Estimated by a model fitted to DFT

At the ML-predicted DFT-HSE06 level, As on O's site next to interstitial Na in α-quartz SiO2 in P3221 shows a binding energy (energy released on pairing) for neutral pair from neutral constituents of 4.89 eV.

According to estimated DFT-HSE06, As on N's site next to interstitial Co in wurtzite GaN in P63mc has a binding energy (energy released on pairing) for As_{N}⁰ + Co_{i}²⁺ ⇌ (As_{N}–Co_{i})²⁺ of 0.28 eV.

At the surrogate DFT-HSE06 level, a gallium atom occupying an oxygen lattice site adjacent to a carbon atom occupying a tin lattice site in cassiterite (SnO2) shows a binding energy (energy released on pairing) for C_{Sn}⁰ + Ga_{O}⁺ ⇌ (C_{Sn}–Ga_{O})⁺ of 3.03 eV.

At the surrogate DFT-HSE06 level, a silicon atom occupying an oxygen lattice site adjacent to a scandium atom occupying a hafnium lattice site in o-HfO2 in Pca21 shows a binding energy (energy released on pairing) for Sc_{Hf}⁻ + Si_{O}⁰ ⇌ (Sc_{Hf}–Si_{O})⁻ of 0.3 eV.

According to ML-estimated DFT-HSE06, an yttrium atom occupying an aluminum lattice site adjacent to a sulfur atom occupying a nitrogen lattice site in AlN has a binding energy (energy released on pairing) for S_{N}⁰ + Y_{Al}⁰ ⇌ (S_{N}–Y_{Al})⁰ of 0.17 eV.

According to estimated DFT-HSE06, an aluminum atom occupying a silicon lattice site adjacent to an aluminum atom occupying a silicon lattice site in 4H-SiC has a binding energy (energy released on pairing) for Al_{Si}⁻ + Al_{Si}⁰ ⇌ (Al_{Si}–Al_{Si})⁻ of 0.15 eV.

At the estimated DFT-HSE06 level, an interstitial cobalt atom adjacent to a sulfur atom occupying a phosphorus lattice site in InP shows a binding energy (energy released on pairing) for EF at the CBM of -0.34 eV.

At the estimated DFT-HSE06 level, an interstitial manganese atom adjacent to an antimony atom occupying a zinc lattice site in ZnO shows a binding energy (energy released on pairing) for neutral pair from neutral constituents of 0.66 eV.